crystal & space group & case & theory & mean electron mass [m_e] \\
\hline
In6As8S6O15 & Pmmn & - & ML-r²SCAN+rVV10 & 0.59 \\
Lu2FeSe4 & I-42m & - & ML-r²SCAN+rVV10 & 2.23 \\
N2H8PO3F & Pna21 & - & ML-r²SCAN+rVV10 & 0.56 \\
TlLiBr3 & Cm & - & ML-r²SCAN+rVV10 & 1.02 \\
InBaP2N5 & P212121 & - & ML-r²SCAN+rVV10 & 0.62 \\
SnMn2ZnO6 & R3 & - & ML-r²SCAN+U & 1.39 \\
Mn3TeS2 & Ibam & - & ML-DFT (r2SCAN) & 1.72 \\
GdRhTe & F-43m & - & ML-r²SCAN+rVV10 & 0.173 \\
Ba3Na3Sb2As & P-62m & - & ML-r²SCAN+rVV10 & 0.35 \\
ScAgS2 & Imm2 & - & ML-r²SCAN+rVV10 & 0.70 \\
SnCu2PbS4 & C2 & - & ML-DFT (r2SCAN) & 0.45 \\
CaKGe5H2N5O9 & R-3m & - & ML-r²SCAN+rVV10 & 0.44 \\
Sn2Sr5P6 & Pbam & - & ML-r²SCAN+rVV10 & 0.231 \\
C13H13N3O5 & P-1 & - & ML-r²SCAN+rVV10 & 8.3 \\
RbTiSCl3 & P-31m & carriers: electrons & ML-HSE06 with spin-orbit coupling where it matters, over all directions & 2.64 \\
vanadium(II) phosphate & P4332 & - & ML-r²SCAN+U & 1.33 \\